# A fitted model's guesses for known or invented materials

GeSe monolayer contacted by ZrSiS by ML-r²SCAN+rVV10 with HSE06 band edges (remark: this method failed a lab check) => Schottky barrier height for electrons 1.45 eV
Bi₂Te₃ monolayer contacted by HfSiS by ML-r²SCAN+rVV10 with HSE06 band edges (remark: this method failed a lab check) => Schottky barrier height for electrons -0.31 eV
BiOBr monolayer contacted by IrTe₂ by ML-r²SCAN+rVV10 with HSE06 band edges (remark: this method failed a lab check) => Schottky barrier height for electrons 0.17 eV
PdSe₂ monolayer contacted by Pb(100) by ML-r²SCAN+rVV10 with HSE06 band edges (remark: this method failed a lab check) => Schottky barrier height for electrons 0.68 eV
monolayer PtSe2 on MoSi2(110) by ML-r²SCAN+rVV10 with HSE06 band edges (remark: this method failed a lab check) => Schottky barrier height for electrons 0.85 eV
PtTe₂ monolayer contacted by Ti₂CCl₂ by ML-r²SCAN+rVV10 with HSE06 band edges (remark: this method failed a lab check) => Schottky barrier height for electrons 0.76 eV
monolayer PdSe2 on Mg(10-10) by ML-r²SCAN+rVV10 with HSE06 band edges (remark: this method failed a lab check) => Schottky barrier height for electrons 0.84 eV
MoSe₂ monolayer contacted by Y(0001) by ML-r²SCAN+rVV10 with HSE06 band edges (remark: this method failed a lab check) => Schottky barrier height for electrons 0.71 eV
monolayer arsenene on Cu(110) by ML-r²SCAN+rVV10 with HSE06 band edges (remark: this method failed a lab check) => Schottky barrier height for electrons 0.64 eV
BiOI monolayer contacted by Ag(100) by ML-r²SCAN+rVV10 with HSE06 band edges (remark: this method failed a lab check) => Schottky barrier height for electrons -0.57 eV
HfSe₂ monolayer contacted by PtTe₂ by ML-r²SCAN+rVV10 with HSE06 band edges (remark: this method failed a lab check) => Schottky barrier height for electrons 0.22 eV
monolayer PdSe2 on NiSi2(110) by ML-r²SCAN+rVV10 with HSE06 band edges (remark: this method failed a lab check) => Schottky barrier height for electrons 0.96 eV
monolayer Bi2Te3 on In(001) by ML-r²SCAN+rVV10 with HSE06 band edges (remark: this method failed a lab check) => Schottky barrier height for electrons -0.75 eV
monolayer ZrS3 on graphite by ML-r²SCAN+rVV10 with HSE06 band edges (remark: this method failed a lab check) => Schottky barrier height for electrons 0.16 eV
monolayer PbI2 on Cu(110) by ML-r²SCAN+rVV10 with HSE06 band edges (remark: this method failed a lab check) => Schottky barrier height for electrons -0.22 eV
GaTe monolayer contacted by In(001) by ML-r²SCAN+rVV10 with HSE06 band edges (remark: this method failed a lab check) => Schottky barrier height for electrons 0.51 eV
monolayer WS2 on NbS2 by ML-r²SCAN+rVV10 with HSE06 band edges (remark: this method failed a lab check) => Schottky barrier height for electrons 1.98 eV
monolayer MoSSe (Se side down) on TiSe2 by ML-r²SCAN+rVV10 with HSE06 band edges (remark: this method failed a lab check) => Schottky barrier height for electrons 1.67 eV
WS₂ monolayer contacted by Cu(110) by ML-r²SCAN+rVV10 with HSE06 band edges (remark: this method failed a lab check) => Schottky barrier height for electrons 0.56 eV
monolayer antimonene on Nb2CS2 by ML-r²SCAN+rVV10 with HSE06 band edges (remark: this method failed a lab check) => Schottky barrier height for electrons 1.59 eV
monolayer antimonene on Nb(100) by ML-r²SCAN+rVV10 with HSE06 band edges (remark: this method failed a lab check) => Schottky barrier height for electrons 1.17 eV
WSi₂N₄ monolayer contacted by Td-WTe₂ by ML-r²SCAN+rVV10 with HSE06 band edges (remark: this method failed a lab check) => Schottky barrier height for electrons 1.58 eV
antimonene monolayer contacted by Mg(0001) by ML-r²SCAN+rVV10 with HSE06 band edges (remark: this method failed a lab check) => Schottky barrier height for electrons 0.67 eV
PdSe₂ monolayer contacted by NbS₂ by ML-r²SCAN+rVV10 with HSE06 band edges (remark: this method failed a lab check) => Schottky barrier height for electrons 1.81 eV